formula & symmetry & case & method & heat of solution from its element [eV] \\
\hline
bcc Co & - & dilute Ga dopant & ML-r2SCAN meta-GGA & -0.6 \\
Zr & P6$_{3}$/mmc & dilute Sn dopant & ML-r2SCAN meta-GGA & -1.3 \\